Surrogate-model predictions

monoclinic HfO2, In_Hf-N_i pair by ML-HSE06 (remark: shallow levels aren't counted) => ε(0/-2) above the valence band maximum 2.89 eV
zinc-blende GaP, interstitial O atom next to a single S atom replacing P by surrogate HSE06 (remark: shallow levels aren't counted) => thermodynamic +1/-1 level above the valence band 2.24 eV
β-Si3N4, Ti in place of one Si atom next to an extra, interstitial Fe atom by surrogate HSE06 (remark: shallow levels aren't counted) => transition level above valence band (0/-1) 3.84 eV
α-Al2O3 in R-3c, one Sb atom in place of a host Al atom and Ni occupying one Al site on neighbouring sites by ML-predicted HSE06 (remark: shallow levels aren't counted) => thermodynamic -4/-5 level above the valence band 7.88 eV
α-quartz SiO2, single Ga atom replacing Si directly beside a single Lu atom replacing Si by surrogate HSE06 (remark: shallow levels aren't counted) => transition level for +1/0 relative to the VBM 0.76 eV
monoclinic ZrO2, first-neighbour pair formed by substitutional B on the Zr site and Hf on the Zr sublattice by ML-estimated HSE06 (remark: shallow levels aren't counted) => thermodynamic charge transition level (+2/+1) from the valence band 0.45 eV
HfZrO4 in Pc, manganese atom at an interstitial site beside yttrium replacing a hafnium atom, an ordered alloy by ML-estimated HSE06 (remark: shallow levels aren't counted) => +4/+3 thermodynamic level (from VBM) 1.05 eV
4H-SiC in P63mc, Bi on Si's site next to vanadium (V, which isn't a vacancy) on Si's site by estimated DFT-HSE06 (remark: shallow levels aren't counted) => transition level above valence band (+2/+1) 0.62 eV